# A fitted model's guesses (not simulated directly)

## CrAsO4 (Pbcm), (010) surface
ML-r2SCAN+rVV10 results
ionization potential (IP): 6.9 eV

## monoclinic Ca$_3$InN$_3$(11$\bar{1}$) (P2$_1$/c)
ML-r2SCAN meta-GGA results
ionization potential (IP): 3.0 eV

## orthorhombic YAl$_3$C$_3$(111) (Pbca)
ML-r2SCAN meta-GGA results
ionization potential (IP): 3.8 eV

## IrTi3O8 (P-1), (010) surface
ML-r2SCAN meta-GGA results
ionization potential (IP): 6.3 eV

## monoclinic NaTl$_3$Th$_2$Te$_6$(100) (C2/m)
ML-r2SCAN+rVV10 results
ionization potential (IP): 4.4 eV

## orthorhombic LiFePtO$_4$(101) (Imma)
ML-r2SCAN meta-GGA results
ionization potential (IP): 4.4 eV

## monoclinic Sn$_5$O$_6$(10$\bar{2}$) (P2$_1$/c)
ML-r2SCAN meta-GGA results
ionization potential (IP): 5.3 eV

## orthorhombic Cd$_2$Sb$_6$PbS$_8$O$_4$(120) (Pnnm)
ML-r2SCAN+rVV10 results
ionization potential (IP): 5.4 eV

## Y4GaN5 (P21), (001) surface
ML-r2SCAN meta-GGA results
ionization potential (IP): 3.9 eV

## triclinic C$_4$H$_{12}$O$_6$P$_2$(100) (P$\bar{1}$)
ML-r2SCAN+rVV10 results
ionization potential (IP): 6.8 eV

## Na2Sn(OH)6 (R-3), (10-14) surface
ML-r2SCAN meta-GGA results
ionization potential (IP): 6.0 eV

## monoclinic TiSi$_2$O$_6$(110) (C2/c)
ML-r2SCAN meta-GGA results
ionization potential (IP): 7.7 eV

## monoclinic Sr$_2$Ca$_7$(O$_2$)(OH)$_{16}$(001) (C2/m)
ML-r2SCAN meta-GGA results
ionization potential (IP): 4.3 eV

## orthorhombic PbSbO$_2$At(150) (Cmcm)
ML-r2SCAN+rVV10 results
ionization potential (IP): 5.4 eV

## trigonal GePa$_2$O$_6$(0001) (P$\bar{3}$1m)
ML-r2SCAN+rVV10 results
ionization potential (IP): 6.3 eV

## tetragonal CSi$_2$O$_6$(001) (P4$_2$/mnm)
ML-r2SCAN meta-GGA results
ionization potential (IP): 7.3 eV

## trigonal PdZrTe$_2$(10$\bar{1}$0) (P3m1)
ML-r2SCAN meta-GGA results
ionization potential (IP): 4.9 eV

## cubic Li$_6$NBr$_3$(111) (Fm$\bar{3}$m)
ML-r2SCAN meta-GGA results
ionization potential (IP): 4.5 eV

## triclinic NaLuP$_2$S$_6$(001) (P$\bar{1}$)
ML-r2SCAN meta-GGA results
ionization potential (IP): 6.4 eV

## tetragonal SrAg$_2$GeS$_4$(110) (I$\bar{4}$2m)
ML-r2SCAN+rVV10 results
ionization potential (IP): 4.8 eV

## tetragonal iron(II) oxide(112) (I$\bar{4}$m2)
ML-r2SCAN meta-GGA results
ionization potential (IP): 3.9 eV

## MgBaPtO4 (Imma), (101) surface
ML-r2SCAN meta-GGA results
ionization potential (IP): 2.3 eV

## monoclinic antimony trioxide(100) (C2/m)
ML-DFT (PBEsol) results
ionization potential (IP): 5.5 eV

## TlSb3Te2I6 (P-1), (1-10) surface
ML-r2SCAN+rVV10 results
ionization potential (IP): 5.8 eV